Approximate values from a learned model for real and hypothetical materials

ML-r²SCAN run on Zn2Cu4YCa (P4/mmm) finished: interband ε2 (5 eV) = 5.7